Predictions of a model fitted to DFT for possibly hypothetical materials (not simulated directly)

Q: What does ML-HSE06 give for Rb2CdGeO4 (No. 7)?
A: The predicted band gap E_g is 3.94 eV.

Q: What does ML-HSE06 give for C30H32Nd6NiO4P2S4 (No. 2) (remark: 4f levels left out)?
A: The predicted band gap E_g is 2.95 eV.

Task: estimate the ML-r²SCAN with hybrid band edges result for the a-LaYO3/monolayer molybdenum ditelluride interface (remark: a learned potential made the glass; this method failed a lab check).
Answer: electron injection barrier 3.08 eV

Q: What does ML-r2SCAN give for the tungsten disilicide/cadmium telluride (001) interface?
A: The interfacial energy σ is 2.06 J/m².

Task: estimate the ML-r2SCAN result for the hafnium trialuminide/gallium phosphide (001) interface.
Answer: interfacial energy σ 0.88 J/m²

Task: estimate the ML-r²SCAN+rVV10 result for ordered Hg0.5Mg0.5S (No. 115).
Answer: effective hole mass 0.98 m0

Task: estimate the ML-r²SCAN+rVV10 result for the Nb2Pd3Te5 homobilayer (remark: this method failed a lab check).
Answer: W_sep 0.369 J/m²

Task: estimate the ML-r²SCAN+rVV10 result for Si9Sn3Se4S8 (No. 121).
Answer: Tr(κ_L)/3 of the isotopically pure material at 300 K (BTE, r2SCAN functional) 1.46 W m⁻¹ K⁻¹

Task: estimate the ML-HSE06 result for interstitial La in LaOF (P4/nmm) (remark: further charges may be stable).
Answer: (+1/0) thermodynamic transition level above the valence band edge 4.97 eV

Q: What does ML-r²SCAN+rVV10 with HSE06 band edges give for the rhombohedral Ti5Al2C3(0001)/half-Heusler HoNiSb(110) contact (remark: this method failed a lab check; 4f levels left out)?
A: The n-type Schottky barrier is 0.12 eV.

Task: estimate the ML-r2SCAN result for MgGa2SnN4 (No. 121) (remark: without LO-TO splitting).
Answer: highest Γ-point phonon frequency 678 cm-1

Q: What does ML-r2SCAN give for a-HfO2 with a RuSc metal gate, with 7 interfacial O atoms per nm² (remark: a learned potential made the glass)?
A: The unrelaxed W_ad is 3.84 J/m².

Task: estimate the ML-r²SCAN+rVV10 with HSE06 band edges result for monolayer ZrS2 on Ta(111) (remark: this method failed a lab check).
Answer: n-type Schottky barrier 0.61 eV

Task: estimate the ML-r²SCAN+rVV10 result for the (101) surface of Na4SCl2 (Pmna) (from the bulk band edges).
Answer: IP 4.32 eV

Task: estimate the ML-r2SCAN result for Sb9Te18Pd13 (No. 74).
Answer: predicted band gap E_g 0.00 eV

Q: What does ML-r²SCAN+rVV10 give for amorphous Ge21S47Te32 (remark: a learned potential made the glass)?
A: The Young modulus is 16.4 GPa.